Rough figures, taken from calculations and perturbed at random.

When the BiSc0.5Al0.5O3/LaGaO3 interface grown on SrTiO3(001) (remark: this method failed a lab check: barrier for electrons) is treated with approximate dielectric-dependent hybrid with spin–orbit coupling, the electron barrier from the first layer into the second is about 1.3 eV.
This section concerns Si-site Se at the junction of amorphous Ti₀.₃₃Si₀.₆₇ with Si (sample no. 2, layer 1, site no. 3, local environment: 2 Ti, 4 Si), whose shift of the electron barrier in approximate r2SCAN (VASP, relaxed) is about 0.22 eV.
For reference, the approximate HSE06 binding energy (positive if they attract) (P_Si(+1) + v_Si(0) → P_Si–v_Si(+1)) for V_Si-P_Si in hafnium silicate (I4₁/amd, No. 141) (remark: P_Si–v_Si(+1) can rearrange into a lower defect; P_Si–v_Si can rearrange into a lower defect; v_Si(0) can rearrange into a lower defect; v_Si can rearrange into a lower defect) is about -0.35 eV.
[approximate HSE06] The transition level above valence band (0/-1) for Sc_Zr-Nb_Zr in monoclinic zirconia (P2₁/c, No. 14) is 3.8 eV.
Modelling diffusion of interstitial argon in zircon-type hafnium silicate (q=0) with approximate r2SCAN, one finds that the upper bound on the migration barrier (in all three dimensions) is about 3.0 eV.
The approximate HSE06 value of the binding energy (positive if they attract) (v_C(0) + v_C(+1) → v_C–v_C(+1)) for V_C-V_C in diamond (carbon) is 3.74 eV.
Density functional theory with approximate HSE06 puts the binding energy (positive if they attract) (between neutral defects) for V_Ga-N_O in β-gallium oxide (C2/m, No. 12) (remark: N_O–v_Ga can rearrange into a lower defect; v_Ga can rearrange into a lower defect) at about 2.84 eV.
Approximate r2SCAN | vacancy-assisted diffusion of substitutional gold on tantalum sites in bcc tantalum | solute-vacancy binding energy (positive if they attract) | 0.29 eV
Question: For Pb substituting for Ge or Si at the Si/Si₀.₇₅Ge₀.₂₅(001) interface (sheet concentration of 1.66×10¹⁴ atoms/cm²) (remark: the alloy is an ordered stand-in), what is the partition energy (inside Si less inside Si0.75Ge0.25) in approximate r2SCAN? Answer: about 0.04 eV.
Modelling RuAl(110) on SrO(001) (rock salt structure) with approximate r2SCAN+rVV10 with HSE06 band edges, one finds that the electron barrier is 1.8 eV.
Going by approximate r2SCAN, the unrelaxed work of separation for crystalline Ti3MoN4 on amorphous ZrO2 (remark: a learned potential made the glass) should be 2.02 J/m².
For Al- or Ga-site Fe at the AlAs-on-GaAs(001) interface (sheet concentration of 1.56×10¹⁴ atoms/cm²), the shift of the band offsets (AlAs less GaAs) expected from approximate HSE06 is 0.02 eV.
In the approximate HSE06 description of S on As's site next to a vacancy of As in zinc-blende GaAs (F-43m) (remark: the host may rearrange around S_As–v_As(0); S_As–v_As can rearrange into a lower defect), the metastable transition level below conduction band (+1/0) is about 1.00 eV.
